# Properties predicted by machine learning

an ML model of the study of adsorption in HSE06+D4 (starting from r2SCAN's structures) run on Cu5InO4 (P2/c), (10-1) surface finished: adsorption energy of OH by HSE06+D4 = 0.60 eV
ML-r2SCAN meta-GGA run on Hg30Ni6In3Mn2Y9 (Cmm2) finished: plasma frequency = 2.71 eV
ML-HSE06 + spin-orbit coupling run on junction between Mg0.3125Cd0.6875Te and MgS0.125Se0.4375Te0.4375, strained to MgTe (001) (remark: this method failed a lab check) finished: electron barrier from the first layer into the second = 0.32 eV
ML-DFT (PBEsol) run on Gd2Si7O2 (R-3m) finished: shear modulus = 62 GPa
ML-HSE06 + spin-orbit coupling run on junction between Mg0.1875Cd0.0625Zn0.75O and In0.125Al0.5Ga0.375N, strained to ZnO (0001) (remark: this method failed a lab check) finished: electron barrier from the first layer into the second = 0.45 eV
ML-HSE06 hybrid DFT run on ordered Sn0.125Si0.875 (P-43m) finished: predicted band gap = 0.77 eV
ML-r2SCAN+rVV10 with HSE06 band edges run on ZnMoTeO6 (P21212), Al on Te's site, in the growth that favours it most (remark: further charges may be stable) finished: formation energy with Fermi level in mid gap = 1.92 eV
an ML model of a dielectric-dependent hybrid + spin-orbit coupling run on K0.5Na0.5TaO3/SrZrO3 on CaHf0.75Ti0.25O3(001) (remark: this method failed a lab check) finished: hole barrier from the first layer into the second = 0.24 eV